Surrogate-model predictions

Compound  Theory  Remark  Ideal work of separation [J/m²]
interface between La(111) and calcite-type CaCO3(10−14)  estimated r2SCAN+rVV10  this method failed a lab check: a work of adhesion's change between two substrates  0.84
Al(001) on Ga2O3(0001) (corundum structure)  estimated r2SCAN+rVV10  this method failed a lab check: a work of adhesion's change between two substrates  1.62
Ti3AlC2(0001) on a LaZn(110) substrate  estimated r2SCAN+rVV10  -  2.76
MgAu(100) on an Au(110) substrate  estimated r2SCAN+rVV10  -  2.78
ZrB2(10-11) on a cubic ZrO2(110) substrate  estimated r2SCAN+rVV10  this method failed a lab check: work of separation  2.01
Ag3Sn(001) on a ZrSiS(001) substrate  estimated r2SCAN+rVV10  -  0.64
ScAlN2(100) [wurtzite (11-20)] on a monoclinic HfZrO4(10-2) [ferroelectric hafnia (210)] substrate  estimated r2SCAN+rVV10  -  2.04
TaNi3(010) on a Pd(100) substrate  estimated r2SCAN+rVV10  -  4.68
interface between Ir(111) and Co2Si-type Ni2Si(100)  estimated r2SCAN+rVV10  this method has passed no lab check, and failed one on pairs that react  4.24
Ti(0001) on a NaRhO2(0001) substrate  estimated r2SCAN+rVV10  this method failed a lab check: work of separation  0.81
F-43m LiAlSi(110) on I4/mmm La2O2Te(103)  estimated r2SCAN+rVV10  -  0.86
Zr5Ge3(10-10) on a CoGe2(111) substrate  estimated r2SCAN+rVV10  -  3.23
Ni2Si(001) on an AgCuS(010) substrate  estimated r2SCAN+rVV10  this method failed a lab check: work of separation  1.98
GdTaO4(001) on an AlN(11-20) substrate  estimated r2SCAN+rVV10  -  2.88
interface between Pb(111) and sinoite-type Si2N2O(110)  estimated r2SCAN+rVV10  this method failed its lab check  0.86
CoSi2(110) on a TaB(001) substrate  estimated r2SCAN+rVV10  -  4.05
R-3m CuAlO2(01-12) on P63/mmc K3Bi(10-10)  estimated r2SCAN+rVV10  -  0.47
Pd3Te2(010) on a BaO(100) substrate  estimated r2SCAN+rVV10  this method failed a lab check: work of separation  1.14
Ag2F(01-11) on a K2UO4(001) substrate  estimated r2SCAN+rVV10  this method failed a lab check: work of separation  0.48
Pd7Se2(100) on a NiSi(011) substrate  estimated r2SCAN+rVV10  -  3.45
Pm-3m Cu3Au(110) on Pm-3m ThTe(111)  estimated r2SCAN+rVV10  -  3.1
ZrTe3(001) on a CaIn2P2(10-10) substrate  estimated r2SCAN+rVV10  this method failed a lab check: work of separation  0.52
ScTe(10-10) on a Ru(0001) substrate  estimated r2SCAN+rVV10  -  1.75
TiSi(110) on a β-W(100) substrate  estimated r2SCAN+rVV10  -  4.62